Machine-learning estimates, not calculations

ML-predicted HSE06 gives the first-neighbour pair formed by W substituting for Zr and a single Mg atom replacing Zr in monoclinic ZrO2 a binding energy with pair and constituents neutral of 4.79 eV.
ML-estimated HSE06 gives a complex of B on the C sublattice and substitutional Sn on the Si site at nearest-neighbour separation in 4H-SiC a complex binding energy, B_C(+1) + Sn_Si(0) → B_C–Sn_Si(+1) of 0.61 eV.
ML-estimated HSE06 gives substitutional Si on the Ga sublattice beside Al at a Ga site in CuAu-I ordered InGaAs2 (P-4m2) (an ordered alloy) a binding energy when E_F lies at mid-gap of -0.03 eV.
ML-HSE06 gives Ge on Zn's site next to Si on Zn's site in crystalline InGaZnO4, with Ga and Zn ordered in rows an association energy for Ge_Zn(+2) + Si_Zn(+2) + 2 e⁻ → Ge_Zn–Si_Zn(+2) of -0.92 eV.
estimated HSE06 gives a strontium atom occupying a boron site paired with strontium replacing a boron atom in zinc-blende BAs a binding energy of the pair in charge state -1 of 0.45 eV.
ML-predicted HSE06 gives Zr on La's site next to interstitial H in A-type La2O3 a complex binding energy, Zr_La(+1) + H_i(-1) → Zr_La–H_i(0) of 0.43 eV.
ML-predicted HSE06 predicts that a N_i interstitial beside a vacancy on the Hf site in monoclinic HfO2 (P21/c) has a binding energy when E_F lies at the conduction band's bottom of -1.14 eV.
estimated HSE06 gives a Sc_Al substitution next to Sn substituting for Al in wurtzite AlN a binding energy in the neutral charge state of 0.22 eV.
ML-HSE06 gives Ta on Hf's site next to W on Zr's site in HfZrO4 (Pc) (an ordered alloy) an energy gain upon Ta_Hf(-2) + W_Zr(-3) → Ta_Hf–W_Zr(-5) of 0.16 eV.
ML-predicted HSE06 predicts that the Ga vacancy next to a C interstitial in beta-Ga2O3 has a binding energy of the complex formed via v_Ga(-2) + C_i(+2) → v_Ga–C_i(0) of 4.67 eV.
ML-predicted HSE06 predicts that one H atom in an interstitial position and the N_i defect on neighbouring sites in diamond (C) has a binding energy of the pair in charge state -1 of 2.3 eV.
ML-estimated HSE06 predicts that the V_O-Na_i complex in α-quartz SiO2 has a binding energy when E_F lies at the conduction band's bottom of 0.93 eV.
ML-predicted HSE06 predicts that substitutional phosphorus on the silicon sublattice paired with a hydrogen atom at an interstitial site in silicon has a pair binding energy at total charge +2 of -0.48 eV.
ML-HSE06 predicts that Sb on the Si site paired with a Fe interstitial in β-Si3N4 has an energy gain upon Sb_Si(+1) + Fe_i(+1) → Sb_Si–Fe_i(+2) of -0.57 eV.
estimated HSE06 gives the 1NN complex of the In-on-Ga substitution with one C atom in place of a host Ga atom in zinc-blende GaAs a binding energy for all-neutral constituents of 0.16 eV.
ML-predicted HSE06 predicts that Fe on the Al sublattice directly beside F at an interstitial site in alpha-Al2O3 has a binding energy for Fe_Al(+1) + F_i(0) → Fe_Al–F_i(+1) of 0.59 eV.
ML-estimated HSE06 predicts that I substituting for N beside substitutional Ca on the Ga sublattice in hexagonal GaN has a complex binding energy for total charge +2 of 0.89 eV.
surrogate HSE06 gives a Cl atom occupying a Ge site next to S at a Ge site in diamond-cubic Ge (Fd-3m) a binding energy (positive if they attract) (Fermi level at the conduction band's bottom) of 1.12 eV.
ML-estimated HSE06 gives a complex of a K interstitial and an extra, interstitial K atom in fluorite CeO2 a binding energy in the neutral charge state of 0 eV.
ML-predicted HSE06 predicts that a copper interstitial beside an oxygen vacancy in bixbyite Sc2O3 has a pair binding energy at total charge -1 of 1.25 eV.
ML-HSE predicts that a complex of vanadium in an interstitial position and H in an interstitial position in zincite (ZnO) has a pair binding energy (H(i)• + vanadium(i)• + 2 e⁻ -> (H(i)-vanadium(i))×, energy released on pairing) of -0.07 eV.
estimated HSE06 gives Sr in place of one B atom beside a Sn_B substitution in cubic BN a fixed-charge binding energy for Sn_B(+1) + Sr_B(-1) → Sn_B–Sr_B(0) of 0.65 eV.
ML-HSE06 predicts that the C interstitial and an extra C atom between lattice sites on neighbouring sites in SiGe, ordered as zinc blende (the real alloy is random) has a binding energy (positive if they attract) (C_i(-1) + C_i(0) → C_i–C_i(-1)) of 2.47 eV.
ML-HSE06 predicts that substitutional Be on the In site paired with P on the In sublattice at nearest-neighbour distance in bixbyite In2O3 has a binding energy for E_F pinned at mid-gap of 1.21 eV.